Rough figures, taken from calculations and perturbed at random

crystal, space group, system, theory, remark, result
c-Si, -, first-neighbour pair formed by a single Ge atom replacing Si and Cu at an interstitial site, approximate HSE06, -, CBM-referenced depth of ε(+1/0) -0.24 eV
orthorhombic Si2N2O, -, missing O atom, approximate HSE06, -, energy of the -1/-2 transition below the conduction band bottom 0.33 eV
zircon (ZrSiO4), -, nitrogen atom occupying an oxygen site next to a phosphorus atom occupying a silicon site, approximate HSE06, -, CBM-referenced depth of ε(+2/+1) 5.47 eV
α-Al2O3, -, nearest-neighbour configuration of a single Ge atom replacing Al and Zn substituting for Al, approximate HSE06, -, charge transition level (+2/+1) below the conduction band minimum 8.65 eV
B1 MgO, -, nearest-neighbor pair of a missing O atom and N at an O site, approximate HSE06, -, transition level below conduction band (+1/0) 3.5 eV
β-Ga2O3, C2/m, nearest-neighbour configuration of the Ti-on-Ga substitution and the Be_Ga substitutional defect, approximate HSE06, the host may rearrange around Be_Ga–Ti_Ga(+2), depth of the +2/+1 level below the CBM 3.42 eV
2H-MoS2, -, 1NN complex of the C_S substitutional defect with C substituting for S, approximate HSE06, -, transition level below conduction band (-1/-2) 0.63 eV
monoclinic ZrO2, P21/c, substitutional Mg on the Zr sublattice paired with Ti replacing a Zr atom, approximate HSE06, the host may rearrange around Mg_Zr–Ti_Zr(+2); the host may rearrange around Mg_Zr–Ti_Zr(+1), +2/+1 thermodynamic level below the CBM 4.94 eV
wurtzite ZnO, P63mc, single Ga atom replacing Zn and a single Cu atom replacing Zn on neighbouring sites, approximate HSE06, -, distance of the +1/0 level below the conduction band 0.78 eV
zinc-blende AlAs, -, C_As-V_Al pair, approximate HSE06, C_As–v_Al(0) can rearrange into a lower defect; C_As–v_Al can rearrange into a lower defect, 0/-1 level below the conduction band minimum 1.78 eV
monoclinic HfO2, P21/c, Sr on Hf's site next to interstitial Cu, approximate HSE06, -, transition level below conduction band (+1/0) 4.65 eV